Rough figures, taken from calculations and perturbed at random.

We consider Si on B's site next to Si on B's site in cubic BAs (F-43m), for which the approximate HSE06 binding energy Eb (Si(B)[+] + Si(B)[+] + 2 e⁻ -> (Si(B)–Si(B))[0], positive means attraction) is about 0.51 eV.
Entry for the (F(O) + O(i)) complex in α-Al2O3 (remark: F_O–O_i(-1) has rearranged away from the named sites): approximate HSE06 binding energy Eb (EF at midgap, positive means attraction) = 3.24 eV.
Turning to the (Cl(Te) + v(Cd)) complex in zincblende CdTe, the approximate HSE06 binding energy Eb (EF at midgap, positive means attraction) amounts to 1.0 eV.
The approximate HSE06 binding energy Eb (EF at the CBM, positive means attraction) for the (Ga(As) + Si(As)) complex in zincblende GaAs (#216) is -1.01 eV.
For a system consisting of the (Al(Ge) + P(Ge)) complex in diamond-cubic Ge (#227), the approximate r2SCAN binding energy Eb (Al(Ge)[-] + P(Ge)[+] -> (Al(Ge)–P(Ge))[0], positive means attraction) is 0.6 eV.
Turning to the (Bi(Si) + Pt(Si)) complex in Si-I, the approximate HSE06 binding energy Eb (Bi(Si)[+] + Pt(Si)[0] -> (Bi(Si)–Pt(Si))[+], positive means attraction) amounts to 0.13 eV.
Approximate r2SCAN | Sn on Ga's site next to a vacancy of Ga in beta-Ga2O3 (C2/m) (remark: Sn_Ga–v_Ga can rearrange into a lower defect; v_Ga can rearrange into a lower defect) | binding energy Eb (Sn(Ga)[+] + v(Ga)[3-] -> (Sn(Ga)–v(Ga))[2-], positive means attraction) | about 1.58 eV
Entry for N on O's site next to Y on Zr's site in HfZrO4 (Pc, an ordered alloy) (remark: the host may rearrange around N_O–Y_Zr(+6); N_O–Y_Zr(+6) may not be converged; the host may rearrange around N_O(+5); N_O(+5) may not be converged; the host may rearrange around Y_Zr(+1)): approximate PBE0 binding energy Eb (N(O)[5+] + Y(Zr)[+] -> (N(O)–Y(Zr))[6+], positive means attraction) = 1.42 eV.
Approximate HSE06 puts the binding energy Eb (Fermi level at the host's own trapped hole's level, positive means attraction) for In on Ga's site next to interstitial H in beta-Ga2O3 (C2/m) at about -0.22 eV.
We consider the (N(O) + v(O)) complex in tetragonal HfSiO4 (#141), for which the approximate r2SCAN binding energy Eb (N(O)[-] + v(O)[2-] -> (N(O)–v(O))[3-], positive means attraction) is -0.39 eV.
For C on O's site next to interstitial H in monoclinic HfO2 (P21/c) (remark: C_O–H_i(+5) may not be converged), the binding energy Eb (C(O)[4+] + H(i)[+] -> (C(O)–H(i))[5+], positive means attraction) expected from approximate PBE0 is -0.39 eV.
